Learned estimates of DFT results (not calculations):

According to ML-r2SCAN, a PtIn gate on a-HfO2 (remark: a learned potential made the glass) has a unrelaxed work of separation of 0.83 J/m².
At the ML-r2SCAN level, a crystalline W3TiN4 gate on a-HfSiO4 (remark: a learned potential made the glass) shows a unrelaxed work of separation of 0.93 J/m².
According to ML-r2SCAN, a Ta3Fe gate on a-HfO2 (remark: a learned potential made the glass) has a unrelaxed work of separation of 3.40 J/m².
According to ML-r2SCAN, Hf3Pt on amorphous HfSiO4 (remark: a learned potential made the glass) has a unrelaxed work of separation of 2.88 J/m².